## a-In26Ge25Te49 (at.%)
ML-r²SCAN+rVV10 results
remark: a learned potential made the glass
formation energy: -0.11 eV/atom

## Li4Mg2GaSn (P-4m2)
ML-r2SCAN results
predicted E_gap: 0.00 eV

## TiSb on AlGaN2(000-1)
ML-r2SCAN results
specific interface energy γ_i: 0.19 J/m2

## MgSrTe2 (1 0 2) surface (I-42d)
ML-r²SCAN+rVV10 results
surface energy γ: 0.44 J/m2